Surrogate-model predictions

When tetragonal PdHg(110)/orthorhombic Ir2Si(001) is calculated with ML-estimated r2SCAN+rVV10, the interfacial work of separation is 2.6 J m⁻².
When cubic Fe4N(100)/tetragonal SmSF(001) is calculated with ML-estimated r2SCAN+rVV10 (remark: this method failed a lab check: work of separation), the interfacial work of separation is 2.4 J m⁻².
When CsCl-type NdZn(110)/hexagonal Ru(10-10) is calculated with ML-estimated r2SCAN+rVV10, the interfacial work of separation is 3.8 J m⁻².
We ran ML-estimated r2SCAN+rVV10 on cubic ScAl3(111)/tetragonal Nb5Si3(101) and found that its interfacial work of separation is 3.1 J m⁻².